Calculated results with some random noise added

Within approximate HSE06, an O_{C}-V_{Si} pair in β-carborundum (remark: v_Si can rearrange into a lower defect) is found to have a binding energy (> 0 is attractive) for O_{C}^{•} + V_{Si}′ -> (O_{C}-V_{Si})^{×} of 3.78 eV. A B_{Si}-V_{O} pair in hafnium(IV) silicate (HfSiO4) in #141 was studied in approximate HSE06, where its (2+/+) charge transition level above the VBM equals -0.4 eV. Mg on B's site next to interstitial H in h-BN in P63/mmc was studied in approximate HSE06, where its (0/2-) charge transition level above the VBM equals 5.03 eV. A H_{i}-N_{i} pair in gallium mononitride (GaN) was studied in approximate HSE06, where its (+/0) charge transition level above the VBM equals 1.63 eV. A Si_{Ga}-V_{Ga} pair in β-gallia in #12 was studied in approximate HSE06 (remark: the host may rearrange around Si_Ga–v_Ga(+1); Si_Ga–v_Ga can rearrange into a lower defect), where its (+/2-) charge transition level above the VBM equals 1.86 eV. Within approximate HSE06, a C_{Si}-P_{Si} pair in elemental silicon (Si) is found to have a binding energy (> 0 is attractive) for neutral defects of 0.22 eV. A S_{O}-O_{i} pair in alpha-quartz silicon(IV) oxide in #154 was studied in approximate HSE06, where its (+/0) charge transition level below the CBM equals 4.94 eV. A F_{i}-O_{i} pair in zinc-blende Si0.5Ge0.5 (alloy in an ordered configuration) was studied in approximate HSE06, where its (+/-) charge transition level above the VBM equals -0.05 eV. A Hf_{La}-V_{O} pair in hexagonal lanthanum(III) oxide in #164 was studied in approximate HSE06, where its binding energy (> 0 is attractive) for Hf_{La}^{•} + V_{O}^{•} -> (Hf_{La}-V_{O})^{••} equals 0.28 eV. Within approximate HSE06, a B_{Si}-P_{Si} pair in sinoite (disilicon dinitride oxide) (remark: some electrons of B_Si–P_Si(-4) may be the host's own; B_Si–P_Si(-4) may not be converged; the host may rearrange around B_Si–P_Si(-4); some electrons of P_Si(-3) may be the host's own) is found to have a binding energy (> 0 is attractive) for B_{Si}′ + P_{Si}′′′ -> (B_{Si}-P_{Si})′′′′ of -1.2 eV. Mn interstitial migration in gallium monoarsenide (GaAs) (1+ charge state, unpaired electrons: 4) was studied in approximate HSE06, where its three-dimensional migration energy equals 0.56 eV. A Ta_{Hf}-H_{i} pair in hafnium dioxide (HfO2) in #29 was studied in approximate HSE06, where its (-/2-) charge transition level above the VBM equals 4.25 eV. Within approximate HSE06, C on Al's site next to Ca on Al's site in alpha-Al2O3 in R-3c (remark: the host may rearrange around C_Al–Ca_Al(+2)) is found to have a (2+/+) charge transition level above the VBM of 1.23 eV. Within approximate HSE06, N on O's site next to N on O's site in InGaZnO4 in P2/m (an ordered alloy) (remark: N_O–N_O(+4) can rearrange into a lower defect; N_O–N_O(+4) may not be converged; N_O(+4) may not be converged) is found to have a binding energy (> 0 is attractive) for N_{O}^{×} + N_{O}^{••••} -> (N_{O}-N_{O})^{••••} of 3.64 eV. Ga on Ge's site next to a vacancy of Ge in diamond-cubic Ge in Fd-3m was studied in approximate HSE06, where its binding energy (> 0 is attractive) for Ga_{Ge}′ + V_{Ge}^{×} + h⁺ -> (Ga_{Ge}-V_{Ge})^{×} equals 1.02 eV. O on S's site next to Ti on Mo's site in 2H-MoS2 in P63/mmc was studied in approximate HSE06, where its binding energy (> 0 is attractive) for O_{S}^{×} + Ti_{Mo}′ -> (O_{S}-Ti_{Mo})′ equals 0.36 eV. An Y_{Zr}-H_{i} pair in m-zirconium oxide was studied in approximate HSE06, where its binding energy (> 0 is attractive) for Y_{Zr}′ + H_{i}^{•} -> (Y_{Zr}-H_{i})^{×} equals 0.5 eV. A C_{O}-Ti_{Hf} pair in ordered Hf0.5Zr0.5O2 in #7 (alloy in an ordered configuration) was studied in approximate HSE06 (remark: the host may rearrange around C_O–Ti_Hf(+6); C_O–Ti_Hf(+6) may not be converged; the host may rearrange around C_O(+6); C_O(+6) may not be converged), where its binding energy (> 0 is attractive) for C_{O}^{••••••} + Ti_{Hf}^{×} -> (C_{O}-Ti_{Hf})^{••••••} equals 1.14 eV. Within approximate HSE06, a N_{O}-Zn_{i} pair in zinc monoxide (ZnO) is found to have a binding energy (> 0 is attractive) for N_{O}^{×} + Zn_{i}^{••} -> (N_{O}-Zn_{i})^{••} of -0.01 eV. An As_{C}-Mg_{C} pair in diamond (carbon) was studied in approximate HSE06, where its (+/0) charge transition level below the CBM equals 3.37 eV.